Estimated by a model fitted to DFT

A Te–vacancy defect pair (Te(C)–V(C)) in 4H-carborundum (space group P6_3mc) was studied in ML-HSE06 (remark: shallow levels aren't counted), where its (+1/+2) charge transition level below the CBM equals 1.5 eV.
The complex formed by an O substitutional on F and vanadium in an interstitial position in fluorite calcium difluoride was studied in estimated HSE06 (remark: shallow levels aren't counted), where its (+1/+2) charge transition level below the CBM equals 6.72 eV.
Within estimated HSE06, a Ga–Hf defect pair (Ga(Si)–Hf(Si)) in disilicon dinitride oxide (space group Cmc2_1) is found to have a pair binding energy (n-type limit, EF = Ec, isolated defects minus complex) of -0.94 eV.
Within ML-predicted HSE06, Cd(i) diffusion in aluminium nitride (space group P6_3mc) (wurtzite, charge state 0) is found to have a migration barrier of 0.56 eV.
An In–N defect pair (In(B)–N(As)) in cubic boron monoarsenide was studied in surrogate HSE06, where its pair binding energy (neutral pair from neutral constituents, isolated defects minus complex) equals 1.04 eV.
Interstitial C next to interstitial Na in diamond cubic Si (space group Fd-3m) was studied in ML-estimated HSE06, where its pair binding energy (C(i)[−1] + Na(i)[+1] + e⁻ -> (C(i)–Na(i))[−1], isolated defects minus complex) equals 1.12 eV.
Within surrogate r2SCAN, interstitial vanadium diffusion in germanium(IV) oxide (space group P3_121) (α-quartz, charge state +5) is found to have a migration barrier of 1.21 eV.
N on O's site next to P on Hf's site in HfSiO4 (space group I41/amd) was studied in ML-HSE06, where its pair binding energy (N(O)[+3] + P(Hf)[+1] -> (N(O)–P(Hf))[+4], isolated defects minus complex) equals 1.32 eV.
Within estimated r2SCAN, P(i) diffusion in gallium sesquioxide (space group C2/m) (β-phase, charge state -1) is found to have a migration barrier of 0.94 eV.
A S–Cl defect pair (S(O)–Cl(i)) in theta-aluminum(III) oxide was studied in estimated HSE06, where its pair binding energy (S(O)[+2] + Cl(i)[+1] -> (S(O)–Cl(i))[+3], isolated defects minus complex) equals 0.21 eV.
An I–Li defect pair (I(O)–Li(i)) in baddeleyite-type hafnium(IV) oxide was studied in ML-estimated HSE06, where its pair binding energy (I(O)[+1] + Li(i)[+1] -> (I(O)–Li(i))[+2], isolated defects minus complex) equals 0 eV.
A B–H defect pair (B(C)–H(i)) in diamond (carbon) was studied in ML-predicted HSE06 (remark: shallow levels aren't counted), where its (−1/0) charge transition level above the VBM equals 3.82 eV.
C on Ge's site next to Te on Ge's site in diamond-cubic Ge (space group Fd-3m) was studied in estimated HSE06, where its pair binding energy (neutral pair from neutral constituents, isolated defects minus complex) equals 0.42 eV.
Within ML-estimated HSE06, As on O's site next to S on O's site in wurtzite BeO (space group P63mc) is found to have a pair binding energy (n-type limit, EF = Ec, isolated defects minus complex) of 0.07 eV.
Within ML-estimated HSE06, a vacancy–Mn defect pair (V(Zr)–Mn(i)) in monoclinic zirconium(IV) oxide (space group P2_1/c) (remark: shallow levels aren't counted) is found to have a (0/+1) charge transition level above the VBM of 1.63 eV.
Within estimated HSE06, a Be–N defect pair (Be(i)–N(i)) in molybdenite (moly disulfide) (space group P6_3/mmc) is found to have a pair binding energy (neutral pair from neutral constituents, isolated defects minus complex) of 2.04 eV.
Within ML-predicted HSE06, a Cd–vacancy defect pair (Cd(Sn)–V(O)) in alpha-tin(II) oxide is found to have a pair binding energy (neutral pair from neutral constituents, isolated defects minus complex) of 0.92 eV.
Within ML-estimated HSE06, a Cd–Ge defect pair (Cd(Si)–Ge(Si)) in alpha-quartz silicon(IV) oxide (remark: shallow levels aren't counted) is found to have a (−2/−1) charge transition level below the CBM of 4.83 eV.
An Al–C defect pair (Al(Cu)–C(Cu)) in red copper oxide (space group Pn-3m) was studied in ML-estimated HSE06 (remark: shallow levels aren't counted), where its (+1/+2) charge transition level above the VBM equals 0.47 eV.
A Lu–O defect pair (Lu(Zn)–O(i)) in indium gallium zinc oxide (space group P2/m) (compositionally ordered alloy) was studied in ML-HSE06, where its pair binding energy (Lu(Zn)[+1] + O(i)[−2] -> (Lu(Zn)–O(i))[−1], isolated defects minus complex) equals 1.63 eV.
Within estimated HSE06, a Br–C defect pair (Br(Sb)–C(i)) in zincblende gallium(III) antimonide (space group F-43m) is found to have a pair binding energy (p-type limit, EF = Ev, isolated defects minus complex) of 0.7 eV.
Within surrogate r2SCAN, Ag migration by the vacancy mechanism in Rh (space group Fm-3m) (fcc, on Rh's site, paired with a vacancy of Rh) is found to have a migration barrier of 1.85 eV.
Within surrogate r2SCAN, Nb(i) diffusion in scandium sesquioxide (space group Ia-3) (bixbyite, charge state +2) is found to have a migration barrier of 2.33 eV.
Within surrogate HSE06, a B–H defect pair (B(Ti)–H(i)) in rutile titanium(IV) oxide (space group P4_2/mnm) is found to have a pair binding energy (B(Ti)[−1] + H(i)[0] -> (B(Ti)–H(i))[−1], isolated defects minus complex) of 0.6 eV.
A Sn–Co defect pair (Sn(Al)–Co(i)) in rhombohedral lanthanum aluminium oxide was studied in estimated HSE06 (remark: shallow levels aren't counted), where its (+1/+2) charge transition level above the VBM equals 4.14 eV.
Si(i) diffusion in yttrium oxide fluoride (space group R-3m) (rhombohedral, charge state 0) was studied in ML-r2SCAN, where its migration barrier equals 1.42 eV.
F on O's site next to Fe on Y's site in cubic Y2O3 (space group Ia-3) was studied in estimated HSE06, where its pair binding energy (F(O)[−1] + Fe(Y)[−1] -> (F(O)–Fe(Y))[−2], isolated defects minus complex) equals 0.52 eV.
A Ge–Hf defect pair (Ge(Ga)–Hf(Ga)) in wurtzite gallium mononitride was studied in estimated HSE06 (remark: shallow levels aren't counted), where its (0/+2) charge transition level above the VBM equals 3.19 eV.
An Ag–Ge defect pair (Ag(In)–Ge(Ga)) in CuAu-type In0.5Ga0.5As (compositionally ordered alloy) was studied in ML-predicted HSE06, where its pair binding energy (Ag(In)[−1] + Ge(Ga)[+1] -> (Ag(In)–Ge(Ga))[0], isolated defects minus complex) equals 0.32 eV.
A C–C defect pair (C(S)–C(S)) in 2H-tungsten(IV) sulfide was studied in surrogate HSE06, where its pair binding energy (C(S)[0] + C(S)[0] -> (C(S)–C(S))[0], isolated defects minus complex) equals 1.37 eV.
Within surrogate HSE06, Ge on Hf's site next to a vacancy of Zr in HfZrO4 (space group Pc) (an ordered alloy) is found to have a pair binding energy (Ge(Hf)[0] + V(Zr)[0] -> (Ge(Hf)–V(Zr))[0], isolated defects minus complex) of 0.6 eV.
Within ML-predicted HSE06, an Ag–Cl defect pair (Ag(B)–Cl(i)) in hexagonal boron nitride (remark: shallow levels aren't counted) is found to have a (−1/0) charge transition level above the VBM of 1.75 eV.